Surrogate-model predictions

| compound | system | method | remark | result |
|---|---|---|---|---|
| m-hafnium(IV) oxide | Li-Fe pair (Li_i–Fe_i) | ML-estimated hybrid DFT (HSE06) | - | binding energy (positive if they attract) (Fe_i(+4) + Li_i(+1) → Fe_i–Li_i(+5)) -0.58 eV |
| 4H-carborundum | pair made of vanadium on the Si site and vanadium on the Si site | surrogate hybrid DFT (HSE06) | shallow levels aren't counted | transition level above valence band (+2/+1) 0.45 eV |